According to ML-r2SCAN, Cs3Rb9Si12Ge4Au4 (space group #62) has a total infrared absorption intensity of 1656 km/mol.
According to ML-r2SCAN+U+rVV10 and HSE06, InF4 (space group #15) has a total infrared absorption intensity of 956 km/mol.
At the ML-r2SCAN level, Au2CuPS4 (space group #82) shows a total infrared absorption intensity of 2351 km/mol.
According to ML-r2SCAN+U and PBEsol+U, cerium(III) vanadium(III) oxide (space group #14) has a total infrared absorption intensity of 5468 km/mol.
According to ML-r2SCAN+rVV10 and r2SCAN, Mg4Zn2Cd6Se3S9 (space group #2) has a total infrared absorption intensity of 5233 km/mol.
At the ML-r2SCAN level, cadmium orthoborate (space group #167) shows a total infrared absorption intensity of 7942 km/mol.
According to ML-r2SCAN, Bi3O3(SbO4) (space group #160) has a total infrared absorption intensity of 10702 km/mol.
At the ML-r2SCAN level, Ti2Bi5NO14 (space group #67) shows a total infrared absorption intensity of 32564 km/mol.
According to ML-r2SCAN, Ag3ScTe3 (space group #148) has a total infrared absorption intensity of 1767 km/mol.
At the ML-r2SCAN level, Ba2CaO3 (space group #70) shows a total infrared absorption intensity of 4525 km/mol.
At the ML-r2SCAN level, Er2ZnS4 (space group #227) shows a total infrared absorption intensity of 3028 km/mol.
According to ML-r2SCAN+rVV10 and r2SCAN, Ba3SmInO6 (space group R-3c) has a total infrared absorption intensity of 7796 km/mol.
At the ML-r2SCAN+rVV10 and r2SCAN level, K2RbAlN2 (space group #72) shows a total infrared absorption intensity of 3595 km/mol.
According to ML-r2SCAN, Nb(PF6)F4 (space group #2) has a total infrared absorption intensity of 4025 km/mol.
According to ML-r2SCAN, ScGaHfO5 (space group #15) has a total infrared absorption intensity of 7919 km/mol.
According to ML-r2SCAN+U and HSE06, ZrScBe6Cu4MoO14 (space group #102) has a total infrared absorption intensity of 22269 km/mol.
At the ML-r2SCAN level, Sr3LiAsO6 (space group #167) shows a total infrared absorption intensity of 6607 km/mol.
According to ML-r2SCAN, Zn2HfSi4O12 (space group P21/m) has a total infrared absorption intensity of 15387 km/mol.
At the ML-r2SCAN level, tungsten(VI) dioxydibromide (space group #9) shows a total infrared absorption intensity of 6587 km/mol.
According to ML-r2SCAN+U and PBEsol+U, WTc2O6 (space group P42/mnm) has a total infrared absorption intensity of 15738 km/mol.
According to ML-r2SCAN+rVV10 and r2SCAN, LuH26C24ClO10 (space group #11) has a total infrared absorption intensity of 13932 km/mol.
According to ML-r2SCAN+rVV10 and r2SCAN, Ba2SeTe (space group #166) has a total infrared absorption intensity of 669 km/mol.
At the ML-r2SCAN+U and HSE06 level, Sr3Cr2MoO9 (space group #194) shows a total infrared absorption intensity of 18404 km/mol.
At the ML-r2SCAN+U and HSE06 level, As2NiGaO6 (space group #146) shows a total infrared absorption intensity of 6859 km/mol.